Machine-learning estimates for possibly hypothetical materials.

[ML-r2SCAN+rVV10 shifted to the HSE06 gap] C17H15IO2Te (P-1, triclinic): predicted onset energy in excess of the band gap E_g = 0.064 eV